Zn(0001) on ZnF2(100) (rutile structure) / ML-r²SCAN+rVV10 (remark: this method failed a lab check) / work of separation 0.31 J/m²
film of orthorhombic InGaN2(010) [wurtzite (10-10)] on rhombohedral Cs2O(0001) / ML-r²SCAN+rVV10 with HSE06 band edges / valence offset (film less substrate) -1.19 eV
YHf2Mg12ScRu3 [P-3m1], (01-12) surface / ML-RPBE / adsorption energy of CO by RPBE -1.59 eV
HfInAsPdRh2 [F-43m] / ML-r²SCAN / predicted band gap 0.00 eV
BOF (boron oxyfluoride) [Cc], (010) facet / ML-r²SCAN+rVV10 / ionization potential 9.45 eV
Hf (hafnium) [P6/mmm], dilute solid solution of cobalt / ML-r²SCAN / heat of solution from its element 0.99 eV
PdAg2Sn4 [C2/m] / ML-r²SCAN+rVV10 / energy of formation -0.06 eV per atom
NaSi2ClO6 [P2_1/c], (10-2) facet, from the bulk band edges / ML-r²SCAN / ionization potential 7.43 eV
CuGe2Sb2 [I4_1/amd], (112) facet / ML-r²SCAN / surface energy 0.53 J/m²
a-Ti15.5La14.4Al7O63.1 / ML-r²SCAN+rVV10 (remark: a learned potential made the glass) / density 4.90 g/cm³
AuGeNbO5 [P3] / ML-r²SCAN / hole mass 2.89 m_e
Fm-3m Mg2Ge(111) on I41/a BaWO4(001) / ML-r²SCAN+rVV10 with HSE06 band edges / valence offset (film less substrate) 5.48 eV
a-GaSiAsTeS (atomic ratio Ga:Si:As:Te:S = 11:13:26:44:6) / ML-r²SCAN+D3 (remark: a learned potential made the glass) / formation energy -0.06 eV/atom
Be5Zn9Te3CO23 [P-3m1], at 300 kelvin / ML-r²SCAN+U / isotopically pure lattice thermal conductivity 4.1 W/(m K)
Pd2B [P-3m1] / ML-r²SCAN / bulk modulus 184 GPa
TiMo2Ni [F-43m] / ML-r²SCAN / bulk modulus 211 GPa